MnMoB4 (space group P6/mmm)
functional: ML-r²SCAN
ε<sub>2</sub>^inter(2 eV): 21.0

Sn<sub>4</sub>CaTe<sub>5</sub> (space group C2/m, no. 12)
functional: ML-r²SCAN
tensile modulus: 62 GPa

ZnRu<sub>3</sub>Hf<sub>2</sub> (space group P4/n, no. 85)
functional: ML-r²SCAN
Fermi-surface rms average of v<sub>F</sub>: 4.62 ×10⁵ m/s

monoclinic ScAl<sub>3</sub>N<sub>4</sub>(010) [wurtzite (11-20)] with a cubic GaP(110) overlayer
functional: ML-r2SCAN+rVV10
interfacial dipole energy: 1.47 eV

MnTlF<sub>3</sub> (space group Pm-3m, no. 221)
functional: ML-r2SCAN+U+rVV10
lattice vibrational free energy at 200 K: 4.1 meV/atom

Rb<sub>6</sub>La<sub>2</sub>CdTe<sub>2</sub>Au<sub>2</sub>O<sub>6</sub> (space group P-1, no. 2), T = 300 K
functional: ML-r²SCAN
volumetric specific heat at constant volume: 1.46 MJ/(m³ K)

VO2Br (space group Cc)
functional: ML-r²SCAN
lattice vibrational free energy at 600 K: -80 meV/atom

Ta3Zn7CuNi9 (space group P4/mmm)
functional: ML-r²SCAN
real relative permittivity (n² − k²) at 633 nm: -5.8

ThBr2F2 (space group C2/m)
functional: ML-r2SCAN+rVV10
lattice vibrational free energy at 1000 K: -419 meV/atom

In<sub>8</sub>Ba<sub>8</sub>O<sub>19</sub> (space group Cm, no. 8)
functional: ML-r²SCAN
DOS effective mass m*<sub>DOS</sub> (holes): 3.30 m₀

BaNi<sub>3</sub>C<sub>4</sub>O<sub>12</sub> (space group R32, no. 155)
functional: ML-r2SCAN+U
specific isochoric heat capacity c<sub>v</sub> at T = 298 K: 0.564 kJ/(kg K)

PdRu<sub>2</sub>CaC (space group P4/mmm, no. 123)
functional: ML-r²SCAN
stiffness coefficient c<sub>33</sub>: 339 GPa